| formula | theory | remark | threshold shift [V] |
|---|---|---|---|
| (Mg,Mo)O<sub>x</sub>-inserted amorphous SiO<sub>2</sub>/HfO<sub>2</sub> (inserted cations: 50% Mg, 50% Mo) | ML-r2SCAN meta-GGA | a learned potential made the glass; this method failed a lab check; the HfO2 is largely crystalline | -0.234 |
| (Ag,Ba)O<sub>x</sub>-inserted amorphous SiO<sub>2</sub>/HfO<sub>2</sub> (inserted cations: 50% Ag, 50% Ba) | ML-r2SCAN meta-GGA | a learned potential made the glass; this method failed a lab check; the HfO2 is largely crystalline | -1.222 |
| (Ga,La)O<sub>x</sub>-inserted amorphous SiO<sub>2</sub>/HfO<sub>2</sub> (inserted cations: 75% Ga, 25% La) | ML-r2SCAN meta-GGA | a learned potential made the glass; this method failed a lab check; the HfO2 is largely crystalline | -0.154 |
| amorphous SiO2/HfO2 with an oxide layer of 75% Ca and 25% Sn | ML-r2SCAN meta-GGA | a learned potential made the glass; this method failed a lab check; the HfO2 is largely crystalline | -0.691 |
| (Lu,U)O<sub>x</sub>-inserted amorphous SiO<sub>2</sub>/HfO<sub>2</sub> (inserted cations: 50% Lu, 50% U) | ML-r2SCAN meta-GGA | a learned potential made the glass; this method failed a lab check; the HfO2 is largely crystalline | -0.103 |
| amorphous SiO<sub>2</sub>/HfO<sub>2</sub> stack with an oxide layer whose cations are 50% lanthanum and 50% thallium at a combined areal density of 3.6×10¹⁴ cm⁻² | ML-r2SCAN meta-GGA | a learned potential made the glass; this method failed a lab check; the HfO2 is largely crystalline | -0.916 |
| amorphous SiO2/HfO2 with an oxide layer of 50% Ce and 50% Nb | ML-r2SCAN meta-GGA | a learned potential made the glass; this method failed a lab check; the HfO2 is largely crystalline | -0.437 |
| (Ag,Y)O<sub>x</sub>-inserted amorphous SiO<sub>2</sub>/HfO<sub>2</sub> (inserted cations: 50% Ag, 50% Y) | ML-r2SCAN meta-GGA | a learned potential made the glass; this method failed a lab check; the HfO2 is largely crystalline | -0.855 |
| amorphous SiO<sub>2</sub>/HfO<sub>2</sub> stack with an oxide layer whose cations are 50% rubidium and 50% lutetium at a combined areal density of 10.9×10¹⁴ cm⁻² | ML-r2SCAN meta-GGA | a learned potential made the glass; this method failed a lab check; the HfO2 is largely crystalline | -1.144 |
| (V,Ga)O<sub>x</sub>-inserted amorphous SiO<sub>2</sub>/HfO<sub>2</sub> (inserted cations: 75% V, 25% Ga) | ML-r2SCAN meta-GGA | a learned potential made the glass; this method failed a lab check; the HfO2 is largely crystalline | -0.105 |
| amorphous SiO2/HfO2 with an oxide layer of 50% Be and 50% Yb, at 3.6×10¹⁴ cations/cm² | ML-r2SCAN meta-GGA | a learned potential made the glass; this method failed a lab check; the HfO2 is largely crystalline | -0.139 |
| amorphous SiO<sub>2</sub>/HfO<sub>2</sub> stack with an oxide layer whose cations are 50% dysprosium and 50% indium at a combined areal density of 10.9×10¹⁴ cm⁻² | ML-r2SCAN meta-GGA | a learned potential made the glass; this method failed a lab check; the HfO2 is largely crystalline | -0.249 |
| (Ga,Mo)O<sub>x</sub>-inserted amorphous SiO<sub>2</sub>/HfO<sub>2</sub> (inserted cations: 50% Ga, 50% Mo) | ML-r2SCAN meta-GGA | a learned potential made the glass; this method failed a lab check; the HfO2 is largely crystalline | -0.018 |
| (Nd,Pr)O<sub>x</sub>-inserted amorphous SiO<sub>2</sub>/HfO<sub>2</sub> (inserted cations: 75% Nd, 25% Pr) | ML-r2SCAN meta-GGA | a learned potential made the glass; this method failed a lab check; the HfO2 is largely crystalline | -0.590 |
| amorphous SiO<sub>2</sub>/HfO<sub>2</sub> stack with an oxide layer whose cations are 50% dysprosium and 50% tungsten at a combined areal density of 10.9×10¹⁴ cm⁻² | ML-r2SCAN meta-GGA | a learned potential made the glass; this method failed a lab check; the HfO2 is largely crystalline | -0.214 |
| amorphous SiO2/HfO2 with an oxide layer of 75% Ba and 25% Li | ML-r2SCAN meta-GGA | a learned potential made the glass; this method failed a lab check; the HfO2 is largely crystalline | -1.304 |
| (Ho,B)O<sub>x</sub>-inserted amorphous SiO<sub>2</sub>/HfO<sub>2</sub> (inserted cations: 75% Ho, 25% B) | ML-r2SCAN meta-GGA | a learned potential made the glass; this method failed a lab check; the HfO2 is largely crystalline | -0.279 |
| amorphous SiO2/HfO2 with an oxide layer of 50% Al and 50% Sn | ML-r2SCAN meta-GGA | a learned potential made the glass; this method failed a lab check; the HfO2 is largely crystalline | 0.047 |
| a-SiO<sub>2</sub>/a-HfO<sub>2</sub> interface with TaO_x interlayer (Ta dose 10.9×10¹⁴ cm⁻²) | ML-r2SCAN meta-GGA | a learned potential made the glass; this method failed a lab check; the HfO2 is largely crystalline | -0.220 |
| (W,Hg)O<sub>x</sub>-inserted amorphous SiO<sub>2</sub>/HfO<sub>2</sub> (inserted cations: 75% W, 25% Hg) | ML-r2SCAN meta-GGA | a learned potential made the glass; this method failed a lab check; the HfO2 is largely crystalline | -0.538 |
| amorphous SiO<sub>2</sub>/HfO<sub>2</sub> stack with an oxide layer whose cations are 50% barium and 50% lanthanum at a combined areal density of 3.6×10¹⁴ cm⁻² | ML-r2SCAN meta-GGA | a learned potential made the glass; this method failed a lab check; the HfO2 is largely crystalline | -1.063 |
| (V,Dy)O<sub>x</sub>-inserted amorphous SiO<sub>2</sub>/HfO<sub>2</sub> (inserted cations: 75% V, 25% Dy) | ML-r2SCAN meta-GGA | a learned potential made the glass; this method failed a lab check; the HfO2 is largely crystalline | -0.215 |
| amorphous SiO2/HfO2 with an oxide layer of 50% Be and 50% W | ML-r2SCAN meta-GGA | a learned potential made the glass; this method failed a lab check; the HfO2 is largely crystalline | 0.010 |
| (Mo,Y)O<sub>x</sub>-inserted amorphous SiO<sub>2</sub>/HfO<sub>2</sub> (inserted cations: 75% Mo, 25% Y) | ML-r2SCAN meta-GGA | a learned potential made the glass; this method failed a lab check; the HfO2 is largely crystalline | -0.256 |